Surrogate-model predictions

ZnPdF6 (0001) with a cubic zirconia (111) overlayer | ML-estimated r²SCAN+rVV10 | W_sep 0.9 J m⁻²
strontium pyroniobate (010) with a bismuth oxytelluride (103) overlayer | ML-estimated r²SCAN+rVV10 | W_sep 0.5 J m⁻²
calcium titanate (100) with a calcium pyroniobate (110) overlayer | ML-estimated r²SCAN+rVV10 | W_sep 0.9 J m⁻²
RuIn3 (101) with a trimolybdenum silicide (110) overlayer | ML-estimated r²SCAN+rVV10 (remark: this method failed a lab check: work of separation) | W_sep 3.8 J m⁻²
Cmcm YSi(001) on Cmcm YGe(010) | ML-estimated r²SCAN+rVV10 | W_sep 1.8 J m⁻²
P3121 IrGe4(10-11) on P4/mbm Ta3B2(100) | ML-estimated r²SCAN+rVV10 | W_sep 3.8 J m⁻²
HoMg (100) with a nickel arsenide (10-10) overlayer | ML-estimated r²SCAN+rVV10 | W_sep 3.5 J m⁻²
Cu3Al (021) with a palladium monosilicide (101) overlayer | ML-estimated r²SCAN+rVV10 | W_sep 2.9 J m⁻²